Compound	Symmetry	Case	Method	Remark	Donor level (0/+) above E$_{v}$ [eV]
ordered Hg$_{0.5}$Zn$_{0.5}$S	P$\bar{4}$	S-on-Hg antisite (SHg)	ML-DFT-HSE06	further charges may be stable	0.56
Zn$_{2}$TiO$_{4}$	C2	native O interstitial (O$_{i}$)	ML-DFT-HSE06	further charges may be stable	0.89
HgGa$_{4}$P$_{4}$S	R3m	P vacancy defect (VP)	ML-DD-RSH-CAM	further charges may be stable	1.05
Mg$_{6}$Se$_{5}$S	C2/m	Br-on-Se substitution (BrSe)	ML-r2SCAN with HSE06 band edges	further charges may be stable	2.78
AgCuFe$_{2}$O$_{4}$	P$\bar{6}$m2	Si-on-Fe substitution (SiFe)	ML-r2SCAN with HSE06 band edges	further charges may be stable	1.59
epsilon-GaSe	-	Cl-on-Se substitution (ClSe)	ML-DFT-HSE06	further charges may be stable	1.18
In$_{11}$O$_{15}$N	P1	N-on-O antisite (NO)	ML-r2SCAN with HSE06 band edges	further charges may be stable	0.65
Al$_{2}$SnSe$_{4}$	I4/m	Se-on-Al antisite (SeAl)	ML-DFT-HSE06	further charges may be stable	0.45
CaMg2Ga2P4	R-3m	P vacancy	ML-DFT-HSE06	further charges may be stable	1.01
SrSn4Te5	I4	Te vacancy	ML-DFT-HSE06	further charges may be stable	0.41
orthorhombic YCoO$_{3}$	-	Br-on-O substitution (BrO)	ML-DFT-HSE06	further charges may be stable	2.40
zircon-type HfSiO$_{4}$	-	P-on-Si substitution (PSi)	ML-PBE0	further charges may be stable	6.68